Surrogate-model predictions

Mo (100)/SrGa$_{4}$ (112) interface by estimated r2SCAN+rVV10 -> work of interfacial separation 3.44 J m-2
Fm-3m TaN(100) on P63/mmc Li3As(0001) by estimated r2SCAN+rVV10 (remark: this method failed a lab check: work of separation) -> work of interfacial separation 1.04 J m-2
YbHg (111)/V (110) interface by estimated r2SCAN+rVV10 -> work of interfacial separation 2.48 J m-2
MoSi$_{2}$ (001)/Ti$_{2}$N (110) interface by estimated r2SCAN+rVV10 -> work of interfacial separation 4.33 J m-2
Mo$_{2}$C (111)/Sb (0001) interface by estimated r2SCAN+rVV10 (remark: this method has passed no lab check, and failed one on pairs that react) -> work of separation (WoS) 1.81 J m-2
P-31m CaSb2O6(10-12) on I4/mmm Ca4Sb2O(001) by estimated r2SCAN+rVV10 -> work of interfacial separation 1.37 J m-2
Ti$_{2}$C (110)/LuPd (100) interface by estimated r2SCAN+rVV10 -> work of interfacial separation 3.48 J m-2
Pnnm CrB4(001) on Pm-3m FeCo(110) by estimated r2SCAN+rVV10 -> work of interfacial separation 4.83 J m-2